Estimates, from a fitted model

compound | ML-estimated bulk modulus B [GPa]
Li₃Mn₂SbO₆, 115
Ba₃CoSn, 24.7
Sc₂Ir₂S₇, 91
Ho2Se3, 60
Zn₀.₈₅Cu₀.₁₅O, 138
SiNi3H6Se3O17, 59
Sr₃W₂O₇ [Cc, #9], 143
K₃CuCl₅, 17.9